These calculated values have been blurred a little, so none is exact

According to approximate HSE06, substitutional B on the Si site paired with B at a site normally held by C at nearest-neighbour distance in 3C-SiC has an energy lowering upon pairing, B_C(0) + B_Si(0) → B_C–B_Si(0) of 0.99 eV. At the approximate HSE06 level, Ge on Si's site next to Pt on Si's site in silicon shows a binding energy evaluated at the conduction band's bottom of -0.42 eV. According to approximate HSE06, the Si_Hf-Zr_Hf complex in monoclinic HfO2 (space group P21/c) has a binding energy (positive if they attract) (Si_Hf(-1) + Zr_Hf(0) → Si_Hf–Zr_Hf(-1)) of 0.15 eV. At the approximate HSE06 level, one C atom in place of a host N atom next to the In-on-Ga substitution in wurtzite GaN (space group P63mc) (remark: the host may rearrange around C_N(+3)) shows an association energy for C_N(+3) + In_Ga(0) → C_N–In_Ga(+3) of 1.04 eV. According to approximate HSE06, Mg on Ga's site next to interstitial Ga in beta-Ga2O3 (space group C2/m) has a binding energy (positive if they attract) (Fermi level at the host's own trapped hole's level) of 0.85 eV.